Estimated by a model fitted to DFT

At the ML-predicted hybrid DFT (HSE06) level, W on Hf's site next to interstitial vanadium (V, which isn't a vacancy) in monoclinic HfO2 (P21/c) (remark: shallow levels aren't counted) shows a double acceptor level (−/2−) above Ev of 5.07 eV.
At the ML-HSE06 level, the As_O-V_O complex in α-Al2O3 (remark: shallow levels aren't counted) shows a transition level above valence band (+3/+2) of 1.85 eV.
According to ML-predicted HSE06, the first-neighbour pair formed by one O atom in place of a host Si atom and substitutional Sb on the Si site in Si-I (remark: shallow levels aren't counted) has a thermodynamic 0/-1 level above the valence band of 1.1 eV.